Estimates for ideal, clean interfaces

Within ML-estimated r²SCAN+rVV10, the ZrRh<sub>3</sub>(100) [Pm-3m]/AlB<sub>2</sub>(10-12) [P6/mmm] interface is found to have a work of separation of 4.84 J/m². Within ML-estimated r²SCAN+rVV10, the Ag(110) [Fm-3m]/Cr<sub>2</sub>AlC(0001) [P6<sub>3</sub>/mmc] interface is found to have a work of separation of 2.69 J/m².